Machine-learning estimates for real and hypothetical materials (not simulated directly).

With ML-DFT (r2SCAN), we obtain for the C1 Si2 Ti2 Y2 (001) surface in C2/m a work function of 3.13 eV.